# Output of a DFT surrogate for possibly hypothetical materials (not first-principles results)

[ML-DFT (r2SCAN)] TiPd2Au2 in C2/m: estimated energy band gap = 0.00 eV